Neural-network predictions for possibly hypothetical materials

Task: estimate the ML-r2SCAN+U and HSE06 result for MnFe4In5O15 [No. 63].
Answer: total (electronic + ionic) dielectric constant 17.2

Q: What does ML-r2SCAN and r2SCAN+rVV10 give for SrBe4S5 [No. 160]?
A: The total (electronic + ionic) dielectric constant is 8.8.